Estimates, from a fitted model

# ML-estimated Young's modulus [GPa]; ML-estimated enthalpy of formation from the elements [eV per atom]; ML-estimated Hill shear modulus [GPa]
In₀.₈₉Hg₀.₁₁, 19.4 -0.05 7.2
Ge₇Co₆W₁₆, 268 -0.04 99
Ti₀.₉₄Ru₀.₀₆B₁.₉₇, 559 -1.0 248
Nd₃Pt, 44.0 -0.66 16.0
Ag₂Se₀.₉O₀.₁, 35.1 -0.13 13.2
InMo₂Ni₂, 190 -0.06 69
SrNd₂Gd₂O₇, 157 -3.6 63
DyTi₂N, 173 -1.1 67